ML-r2SCANh predicts that AlTaO4 (aluminum tantalum oxide) in C2/m (remark: without LO-TO splitting) has a highest optical phonon frequency at Γ of 973 1/cm.
ML-r2SCAN+rVV10 predicts that NaZn2AlS4 (sodium zinc aluminum sulfide) in I-42m (remark: without LO-TO splitting) has a highest optical phonon frequency at Γ of 447 1/cm.
ML-DFT (r2SCAN) predicts that CsKAuP (cesium potassium gold phosphide) in P2_1 (remark: without LO-TO splitting) has a highest optical phonon frequency at Γ of 297 1/cm.
ML-r2SCAN+rVV10 predicts that Pb3Sb2O8 in Cmce (remark: without LO-TO splitting) has a highest optical phonon frequency at Γ of 761 1/cm.
ML-r2SCAN+rVV10 gives C10H16O4W2 in P-1 (remark: without LO-TO splitting) a highest optical phonon frequency at Γ of 3121 1/cm.
ML-r2SCANh predicts that Mg7Zn3Ni5O15 (magnesium zinc nickel oxide) in P1 (remark: without LO-TO splitting) has a highest optical phonon frequency at Γ of 601 1/cm.
ML-r2SCAN+U predicts that Cd2Zn3O5 (cadmium zinc oxide) in P2_1 (remark: without LO-TO splitting) has a highest optical phonon frequency at Γ of 543 1/cm.
ML-DFT (r2SCAN) predicts that intermetallic ZrZn5 in P-4m2 (remark: without LO-TO splitting) has a highest optical phonon frequency at Γ of 252 1/cm.
ML-r2SCAN+U gives NiAsPO6 in R-3 (remark: without LO-TO splitting) a highest optical phonon frequency at Γ of 929 1/cm.
ML-DFT (r2SCAN) gives RaCu2ThS4 (radium copper thorium sulfide) in Cm (remark: without LO-TO splitting) a highest optical phonon frequency at Γ of 342 1/cm.
ML-r2SCAN+U gives Ca2LaFe3O8 (calcium lanthanum iron oxide) in Pmc2_1 (remark: without LO-TO splitting) a highest optical phonon frequency at Γ of 695 1/cm.
ML-r2SCAN+U gives Mg2FeOsO6 (magnesium iron osmium oxide) in R3 (remark: without LO-TO splitting) a highest optical phonon frequency at Γ of 740 1/cm.